The numbers that follow are not calculations or measurements: all are machine-learned estimates of what the specified method would give. Some random noise has been added.

For Au on Si(111) with Zr at an interstitial site at the interface (remark: an idealized interface), the best-site segregation energy (interface minus semiconductor interior) at the ML-estimated r2SCAN level of theory is -3.18 eV.
The predicted work of separation (relaxed, with the impurity staying on whichever surface gives the lower energy) for a layer of Pd(001) on a substrate of C-ended WC(0001) (tungsten carbide structure) with S at an areal density of 9.1 nm^-2 sandwiched between them (remark: this method has passed no lab check, and failed one on pairs that react), using ML-estimated r2SCAN+rVV10, is about 1.8 J/m².
For Pb(111) in contact with Ti-ended Mn5Si3-type Ti5Si3(10-11) across an interface containing B at a coverage of 1.00 ML (remark: not checked against measurements), the ML-estimated r2SCAN relaxed work of separation (cost per unit area of detaching the film, with the impurity on the more favourable face) is 0.7 J/m².
For the neutral complex binding energy for Co substituting for Ge as a nearest neighbour of H substituting for Ge in Ge, the ML-estimated HSE06 value is 1.1 eV.
Q: What is the ML-estimated HSE06 binding energy (cost of moving the two defects far apart, all species neutral) for the N_Ge substitutional defect with Be substituting for Ge as its nearest neighbour in Ge? A: 1.72 eV.
The neutral complex binding energy that ML-estimated HSE06 assigns to the V_Zr defect with In on the Zr sublattice as its nearest neighbour in ZrO2 is about -0.3 eV.
In the case of the WB2 (relaxed from COD 1510852)/Si(111) heterointerface hosting the vanadium interstitial (remark: an idealized interface), the interfacial segregation energy from ML-estimated r2SCAN is about -2.9 eV.
The table lists the ML-estimated HSE06 binding energy (cost of moving the two defects far apart, all species neutral) for substitutional Se on the O site next to a single Co atom replacing Hf in monoclinic HfO2 as 1.8 eV.
In the case of the Co_i defect where AuCu (relaxed from COD 9004223) meets Si(001) (remark: an idealized interface), the interfacial segregation energy from ML-estimated r2SCAN is -1.3 eV.
Property: interface segregation energy (referenced to the dopant inside the semiconductor, negative if the best interface site attracts it); system: one Cu atom in an interstitial position at the buried interface of Mo-covered Ge(001) (remark: an idealized interface); ML-estimated r2SCAN value: -1.36 eV.
The ML-estimated r2SCAN functional places the impurity-modified work of separation for W(110) on La2SiO5(-101) (X1 oxyorthosilicate structure) with S at an areal density of 9.0 nm^-2 between them (remark: not checked against measurements) at 0.25 J/m².
For the binding energy (separated minus paired, all defects neutral) of Ag on a host lattice site directly beside substitutional Mo on the C site in diamond, ML-estimated HSE06 yields 0.3 eV.
Applied to the interface between NiAl(110) and Si-ended FeSi-type CoSi(111) containing a sheet density of 7.5e14 O atoms per cm² (remark: this method has passed no lab check, and failed one on pairs that react), ML-estimated r2SCAN+rVV10 gives the work of separation after relaxation as 1.5 J/m2.
Estimated interstitial binding energy (relative to the existing neutral cluster and a distant neutral interstitial, positive if bound) for an interstitial Cr atom bound to the Sn2V complex in silicon (ML-estimated HSE06): about 2.3 eV.
According to ML-estimated HSE06, the binding energy (neutral pair relative to its separate neutral parts, positive if bound) for N at an interstitial site adjacent to Pd at an interstitial site in Ge equals 0.95 eV.
Our ML-estimated r2SCAN estimate of the best-site segregation energy (interface minus semiconductor interior) for B substituting for Ge at the buried interface of ScGe-covered Ge(001) (remark: an idealized interface) is -0.9 eV.
ML-estimated HSE06 | a complex of the Li_Te substitutional defect and Ca at a site normally held by Te at nearest-neighbour separation in monolayer MoTe2 (remark: all defects neutral) | pair binding energy | 0.6 eV
For Bi on the Si sublattice at the Si(001) face beneath a layer of Ti2AlN (MAX phase) (remark: an idealized interface), the segregation energy (minimum dopant energy over interface sites minus its energy within the semiconductor) at the ML-estimated r2SCAN level of theory is about -1.3 eV.
